Surrogate-model predictions

1. zinc-blende CdTe [F-43m], Zr_Cd-H_i pair: surrogate HSE06 neutral complex dissociation energy 1.34 eV
2. monoclinic HfO2 [P21/c, monoclinic], complex of Nb substituting for Hf and interstitial vanadium: ML-predicted HSE E_bind for Nb_Hf′ + vanadium_i′ → (Nb_Hf-vanadium_i)′′ (> 0 is attractive) 0.4 eV
3. diamond cubic Si, complex of In replacing a Si atom and O on the Si site: ML-estimated HSE06 complex binding energy, In_Si(-1) + O_Si(+1) → In_Si–O_Si(0) 1.78 eV
4. orthorhombic Si2N2O, nearest-neighbor pair of a scandium atom occupying a silicon site and carbon on the silicon site: ML-estimated HSE06 (remark: shallow levels aren't counted) thermodynamic 0/-1 level above the valence band 1.5 eV
5. InGaAs2 [P-4m2], F migration by the vacancy mechanism, ordered zinc-blende, on As's site, paired with a vacancy of As, charge +3: ML-estimated r2SCAN migration enthalpy 2.25 eV
6. GaN [P63mc], interstitial Fe atoms carrying total charge 0, wurtzite: estimated HSE06 rate-limiting migration barrier 0.96 eV
7. hafnon, HfSiO4, Al on Si's site next to interstitial Mn: ML-predicted HSE06 binding energy associated with Al_Si(-1) + Mn_i(-1) → Al_Si–Mn_i(-2) -0.26 eV
8. β-Ga2O3, single La atom replacing Ga immediately neighbouring Y substituting for Ga: ML-predicted HSE06 association energy for La_Ga(0) + Y_Ga(0) → La_Ga–Y_Ga(0) 0.05 eV